Machine-learning estimates, not calculations

Within ML-estimated HSE06, a W atom occupying an Al site paired with Zn on the Al site in rhombohedral perovskite LaAlO3 is found to have a fixed-charge binding energy (q = +4) of -0.25 eV. Within ML-HSE06, the nearest-neighbour pair of Re on the B sublattice and the N-on-B substitution in bulk hexagonal BN is found to have a binding energy (positive if they attract) (Fermi level at the conduction band's bottom) of 2.11 eV.